Properties predicted by machine learning for real and hypothetical materials.

Mg3TeS3O3 [P2_1/c], (001)-oriented surface by ML-r²SCAN => surface formation energy 0.4 J/m2
Ni3Gd3Ge2B3O16 [C2] by ML-r2SCAN+U, with HSE06's ε∞ => static dielectric constant 12